Machine-learning estimates (not simulated directly):

orthorhombic AlGaN<sub>2</sub>(100) [wurtzite (11-20)] grown on hafnium oxide (011) (Pbca) by ML-r2SCAN+rVV10 with HSE06 band edges => valence-band edge of AlGaN<sub>2</sub> above that of HfO<sub>2</sub> 1.6 eV
Fm-3m Mg2Ge(111) on Immm CsO(010), fit 2 by ML-r2SCAN+rVV10 with HSE06 band edges => valence-band edge of Mg<sub>2</sub>Ge above that of CsO 1.9 eV
cubic aluminum phosphide (110) grown on cubic hafnium oxide (110) by ML-r2SCAN+rVV10 with HSE06 band edges => valence-band edge of AlP above that of HfO<sub>2</sub> 2.9 eV
orthorhombic barium germanate (001) grown on orthorhombic InGaN<sub>2</sub>(100) [wurtzite (11-20)] by ML-r2SCAN+rVV10 with HSE06 band edges => valence-band edge of BaGeO<sub>3</sub> above that of InGaN<sub>2</sub> -2.6 eV